crystal & symmetry & theory & remark & result \\
\hline
B$_{0.46}$Si$_{0.31}$Al$_{0.23}$O$_{1.66}$ glass & - & ML-r2SCAN+rVV10 & a learned potential made the glass & formation energy relative to the pure elements -2.80 eV/atom \\
intermetallic Y$_{2}$ZnAl$_{3}$ & #166 & an ML model of the bands' velocities (r2SCAN, with PBEsol's spin-orbit correction) & - & intraband plasma energy at the r2SCAN level 4.19 eV \\